# Estimates from a network trained on simulations (not simulated directly)

With ML-r²SCAN, we obtain for Y6Pt6P17 (I-43m, #217) a v_l of 5.35 km/s.
With ML-r²SCAN, we obtain for YAg4Ga (Cmmm) a v_l of 3.99 km/s.
With ML-r²SCAN, we obtain for SrPtAu2Sn (F-43m, #216) a v_l of 3.05 km/s.
Calculations on KSrNbWO6 (Pmmm, #47) with ML-r²SCAN yield a v_l of 7.19 km/s.
Calculations on La3Al5Ni10Sn6Rh12 (R-3m, #166) with ML-r²SCAN yield a v_l of 5.06 km/s.
Calculations on Ag3TeS4 (C2/m) with ML-r²SCAN yield a v_l of 3.59 km/s.
Calculations on Ti2PtIrCu2Al2 (P-4m2) with ML-r²SCAN yield a v_l of 5.11 km/s.
With ML-r²SCAN, we obtain for La3AlGa7Ni5 (P-1, #2) a v_l of 4.71 km/s.
With ML-r²SCAN, we obtain for BaYMg8B2 (P6/mmm, #191) a v_l of 5.51 km/s.
Calculations on Cu2HgSiS4 (I-42m, #121) with ML-r2SCAN+rVV10 yield a v_l of 4.79 km/s.
With ML-r²SCAN, we obtain for Nb5VPt2 (P-4m2, #115) a v_l of 5.47 km/s.
With ML-r²SCAN, we obtain for CaMgCu2AsP (P-42m, #111) a v_l of 5.47 km/s.